Crystal	Space group	Case	Theory	Remark	Result
monoclinic BaVSi2O6	P2_1	-	ML-r²SCAN+U	-	mean electron effective mass 0.51 m_e
Al(110) (Fm-3m) contact to CaZnF4(112) (I4_1/a)	-	-	ML-r²SCAN+rVV10 with HSE06 band edges	this method failed a lab check	electron barrier 1.33 eV
monoclinic In3Zn2Au4	C2/m	(100) slab	ML-r²SCAN+rVV10	-	work function 4.32 eV
rhombohedral Na2SrSn2Te4	R-3m	-	ML-r²SCAN+rVV10	-	static dielectric constant 49.0
monoclinic Mg4Pd2Au3	C2/m	-	ML-r²SCAN	-	formation energy -0.59 eV/atom
monoclinic Ca8MgSr2	C2/m	-	ML-r²SCAN	-	formation energy 0.03 eV/atom
ZrGeTe4(010) (Cmc2_1) grown on Ru(0001) (P6_3/mmc), coincidence cell 2	-	-	ML-r²SCAN+rVV10	this method failed a lab check	work of separation 1.76 J/m²
Zr5Ti9Ge2Te4	I4/mcm	-	ML-r²SCAN	-	formation energy -0.66 eV/atom
orthorhombic AuVP	Pnma	-	ML-r²SCAN	-	phonon-limited resistivity at 300 K 86 μΩ cm
Nb(110) on La2SiO5(100) (X1 oxyorthosilicate structure)	-	-	ML-r²SCAN+rVV10	this method failed a lab check	work of separation 1.38 J/m²
rhombohedral Li2BaF4	R-3	T = 300 K	ML-r²SCAN	-	isotopically pure lattice thermal conductivity 1.47 W/(m K)
orthorhombic CoSbSe	Pmn2_1	-	ML-r²SCAN	-	bulk modulus 108 GPa
triclinic LiCd2Zn2AlS6	P1	N(S) center	an ML model of the study of a defect (r²SCAN+rVV10, against HSE06's band edges, with one trapped carrier's self-interaction removed)	further charges may be stable	defect's formation energy in mid-gap, under the growth that favours it 2.23 eV
orthorhombic ReTeSeF8	Cmm2	-	ML-r²SCAN+U+rVV10	-	predicted band gap 2.11 eV
HfTeS	R3m	-	ML-HSE06+D3	-	predicted band gap 0.26 eV
tetragonal Ru3As	I-4	(100) slab	ML-r²SCAN	-	work function 4.65 eV
1L Bi2Se3/Tl(0001) interface	-	-	ML-r²SCAN+rVV10 with HSE06 band edges	this method failed a lab check	electron barrier -0.89 eV
FeHf on an Al2O3 substrate	-	-	ML-r²SCAN	a learned potential made the glass	unrelaxed work of separation 3.19 J/m²
Al8Ge11As6O49	P-4	Ge vacancy, in the growth that favours it most	ML-r²SCAN with HSE06 band edges	further charges may be stable	formation energy with Fermi level in mid gap 6.66 eV
monoclinic LiV24Ta6I29	Cm	-	ML-r²SCAN	-	predicted band gap 0.14 eV
SrGeSb2	I4/mcm	-	ML-HSE06	-	predicted band gap 0.00 eV
tetragonal NaAlSi	P4/nmm	(001) slab	an ML model of the study of adsorption in HSE06+D4 (starting from r²SCAN's structures)	-	adsorption energy of H by HSE06+D4 0.48 eV
tetragonal Ge	I4_1/amd	Si in dilute solid solution	ML-r²SCAN	-	heat of solution from its element 0.38 eV
In0.125Ga0.875As/GaAs0.5625Sb0.4375 on InP(001)	-	-	ML-HSE06 + SOC	this method failed a lab check	hole barrier from the first layer into the second -0.22 eV